Machine-learning estimates, not calculations

Crystal & System & Method & Remark & Result \\
\hline
4H-SiC & nearest-neighbor $\mathrm{Be_{C}}$–$\mathrm{F_{i}}$ pair & ML-estimated HSE06 & shallow levels aren't counted & (−/3−) defect level above the top of the valence band 2.68 eV \\
ferroelectric orthorhombic HfO$_2$ & nearest-neighbor $\mathrm{C_{O}}$–$\mathrm{Be_{i}}$ pair & ML-predicted HSE06 & shallow levels aren't counted & (2−/4−) defect level above the top of the valence band 5.82 eV \\